Task: estimate the ML-r²SCAN result for YCuZrO<sub>5</sub> (C2/c, #15).
Answer: magnetic polarization J 0.002 T

Q: What does ML-r²SCAN+U give for BaLaCoTaO<sub>6</sub> (P2<sub>1</sub>, #4)?
A: The magnetic polarization J is 0.001 T.